Values estimated by a neural network for known or invented materials (not calculations).

We ran ML-HSE06 with spin–orbit coupling on Al0.5Ga0.5As/AlAs0.8125P0.0625Sb0.125 on InP(001) (remark: this method failed a lab check) and found that its CBM of AlAs0.8125P0.0625Sb0.125 relative to Al0.5Ga0.5As is -0.1 eV.
When the GaAsP (P content 87.5%)/InGaP (In content 68.75%) heterojunction on In0.6875Ga0.3125P(001) is calculated with ML-HSE06 with spin–orbit coupling (remark: this method failed a lab check), the CBM of In0.6875Ga0.3125P relative to GaAs0.125P0.875 is -0.1 eV.
We ran ML-HSE06 with spin–orbit coupling on Si0.8125Ge0.1875/Si0.5Ge0.5 on Si0.25Ge0.75(001) (remark: this method failed a lab check) and found that its CBM of Si0.5Ge0.5 relative to Si0.8125Ge0.1875 is 0.3 eV.
We ran ML-HSE06 with spin–orbit coupling on In0.375Al0.5Ga0.125P/In0.8125Ga0.1875P on GaAs(001) (remark: this method failed a lab check) and found that its CBM of In0.8125Ga0.1875P relative to In0.375Al0.5Ga0.125P is -0.2 eV.
When the GaSb/In0.4375Al0.5625As0.25Sb0.75 heterojunction on GaSb(110) is calculated with ML-HSE06 with spin–orbit coupling (remark: this method failed a lab check), the CBM of In0.4375Al0.5625As0.25Sb0.75 relative to GaSb is 0.2 eV.
When the GaAsSb (Sb content 87.5%)/InAlSb (In content 37.5%) heterojunction on Si0.25Ge0.75(001) is calculated with ML-HSE06 with spin–orbit coupling (remark: this method failed a lab check), the CBM of In0.375Al0.625Sb relative to GaAs0.125Sb0.875 is -0.2 eV.
We ran ML-HSE06 with spin–orbit coupling on AlAs/In0.4375Al0.5625As0.4375P0.5625 on GaAs(001) (remark: this method failed a lab check) and found that its CBM of In0.4375Al0.5625As0.4375P0.5625 relative to AlAs is 0.1 eV.
We ran ML-HSE06 with spin–orbit coupling on the InGaAs (In content 25%)/In0.5Al0.1875Ga0.3125P heterojunction on Ge(110) (remark: this method failed a lab check) and found that its CBM of In0.5Al0.1875Ga0.3125P relative to In0.25Ga0.75As is 0.5 eV.